Compound  Symmetry  System  Functional  Result
Ge2I6Sn  #166  -  ML-r²SCAN+rVV10  hole mass 1.26 m_e
MoNi  #67  (111) slab  ML-r2SCAN meta-GGA  work function 4.72 eV
Mg3SiHgTe6  Pc  -  ML-r²SCAN+rVV10  mean electron effective mass 0.43 electron masses
GeLa2Te4  #62  (013) slab  ML-r²SCAN+rVV10  surface energy 0.48 J/m²